ML-DFT (r2SCAN) predicts that V₃Te₁₈Ir₂Rh₄ (space group P1) has a K0 of 44.1 GPa.
ML-r2SCAN+rVV10 with HSE06 band edges predicts that rock-salt KF (100) on rhombohedral MgCO₃ (101̄4) has a valence band offset (KF relative to MgCO₃) of -0.78 eV.
ML-DFT (r2SCAN) predicts that Ru₃₅BeTe₂ (space group P3m1) has a shear modulus μ of 146 GPa.
ML-r2SCANh predicts that BaY₂TiO₆ (space group Pc) has a predicted electronic band gap of 4.56 eV.
ML-DFT (r2SCAN) predicts that MnPd₅Au₂ (space group P6̄m2) has a formation energy per atom of -0.21 eV per atom.
ML-DFT (r2SCAN) predicts that the (1 1 0) surface of Ca₄Bi₆O₁₃ (space group I4̄3m) has an ionization energy of 5.04 eV.
an ML model of the study of adsorption in HSE06 (starting from r2SCAN's structures) gives the (0001) surface of Ba₅Cr₅In (space group P6̄m2) an E_ads(O) from HSE06 of -1.94 eV.
ML-hybrid DFT (HSE06) predicts that ISbS (space group I4/mmm) has a predicted electronic band gap of 1.44 eV.
ML-hybrid DFT (HSE06) gives Ti₅Se₄ (space group P3̄m1) a predicted electronic band gap of 0.00 eV.
ML-DFT (r2SCAN) predicts that Si₁₇.₇La₁₂.₈Ti₅O₆₄.₅ glass (remark: a learned potential made the glass) has a DC dielectric constant of 13.0.
an ML model of the study of adsorption in HSE06+D4 (starting from r2SCAN's structures) gives the (1 1 0) surface of Ni₃Ir (space group Imm2) an energy of adsorption of NH₃ from the D4-corrected HSE06 hybrid functional of -1.22 eV.
ML-r2SCAN+rVV10 gives Cs₆Au₃I₂Br (space group C2/m) a formation energy per atom of -1.07 eV per atom.
ML-hybrid DFT (HSE06) gives the (2 1 0) surface of Ca₂ZrSi₄O₁₂ (space group P2₁/m) (from the bulk band edges) an ionization energy of 8.42 eV.
ML-r2SCAN with HSE06 band edges gives a Sn atom occupying an In lattice site (Sn_In) in InGaP₂ (space group R3m) (remark: further charges may be stable) an E(0/+1) - E_VBM of 1.50 eV.
ML-r2SCAN+rVV10 gives NaScHg2Cl8 (space group P2/m) a predicted electronic band gap of 2.97 eV.
ML-r2SCAN with HSE06's shift gives amorphous 46Al2O3·38SiO2·16.1HfO2 (remark: a learned potential made the glass; this method failed a lab check) a predicted Tauc gap of 6.12 eV.